ML estimates for possibly hypothetical materials (not calculations):

| formula | functional | remark | valence offset (film less substrate) [eV] |
|---|---|---|---|
| cubic AlP(100)/tetragonal RbN₃(112) junction | ML-r²SCAN+rVV10 with HSE06 band edges | - | 2.12 |
| Fm-3m NaH(100) on F-43m GaSb(110) | ML-r²SCAN+rVV10 with HSE06 band edges | - | -2.09 |
| monoclinic ScTaO₄(110)/rhombohedral Al₂O₃(01-12) junction | ML-r²SCAN+rVV10 with HSE06 band edges | - | 0.01 |
| tetragonal LaOCl(001)/rhombohedral NaInSe₂(11-20) junction | ML-r²SCAN+rVV10 with HSE06 band edges | - | -2.01 |
| trigonal BaZnO₂(10-10)/cubic Ge(100) junction | ML-r²SCAN+rVV10 with HSE06 band edges | - | -2.83 |
| cubic ZnAl₂O₄(111)/tetragonal BaO₂(110) junction | ML-r²SCAN+rVV10 with HSE06 band edges | - | -0.78 |
| tetragonal BaHfN₂(001)/M-NdNbO₄(010) junction | ML-r²SCAN+rVV10 with HSE06 band edges | 4f levels left out | 4.01 |
| hexagonal InN(10-10)/cubic Cu₃TaS₄(100) junction | ML-r²SCAN+rVV10 with HSE06 band edges | - | 0.42 |
| hexagonal InGaO₃(0001)/monoclinic Y₂SiO₅(10-1) junction | ML-r²SCAN+rVV10 with HSE06 band edges | - | -0.32 |
| cubic SrTiO₃(110)/tetragonal SnO₂(100) junction, fit 2 | ML-r²SCAN+rVV10 with HSE06 band edges | - | 0.63 |
| orthorhombic Ba₂ZnSb₂(010)/rhombohedral Cs₂O(10-14) junction, fit 2 | ML-r²SCAN+rVV10 with HSE06 band edges | - | 1.49 |
| tetragonal Zn₃P₂(001)/SiO₂(001) (P4₁2₁2) junction | ML-r²SCAN+rVV10 with HSE06 band edges | - | 4.28 |
| CaFe2O4-type SrY₂O₄(101)/rhombohedral RbLuS₂(10-11) junction | ML-r²SCAN+rVV10 with HSE06 band edges | - | -1.16 |
| tetragonal GeO₂(110)/tetragonal MgH₂(101) junction, fit 2 | ML-r²SCAN+rVV10 with HSE06 band edges | - | -0.52 |
| trigonal BeF₂(10-11)/cubic Cu₃TaS₄(100) junction | ML-r²SCAN+rVV10 with HSE06 band edges | - | -6.26 |
| I-42d MgSiAs2(101) on R3m InSe(0001) | ML-r²SCAN+rVV10 with HSE06 band edges | - | 0.62 |
| P63/mmc GaSe(0001) on Fd-3m Ge(111) | ML-r²SCAN+rVV10 with HSE06 band edges | - | -0.96 |
| cubic RbAu(110)/cubic CaS(100) junction | ML-r²SCAN+rVV10 with HSE06 band edges | - | 1.72 |
| orthorhombic Ag₃PS₄(010)/m-LaVO₄(010) junction | ML-r²SCAN+rVV10 with HSE06 band edges | - | 2.44 |
| cubic PbSe(111)/orthorhombic GeS(100) junction | ML-r²SCAN+rVV10 with HSE06 band edges | - | 1.01 |
| cubic SrTiO₃(100)/cubic Ca₃SnO(100) junction | ML-r²SCAN+rVV10 with HSE06 band edges | - | -3.87 |
| α-CaF₂(110)/hexagonal MoS₂(0001) junction, fit 2 | ML-r²SCAN+rVV10 with HSE06 band edges | - | -3.25 |
| orthorhombic La₂TiO₅(001)/tetragonal PdS(110) junction | ML-r²SCAN+rVV10 with HSE06 band edges | - | -1.18 |
| polar orthorhombic ZrO₂(110)/monoclinic NdSe₂(100) junction | ML-r²SCAN+rVV10 with HSE06 band edges | 4f levels left out | -3.14 |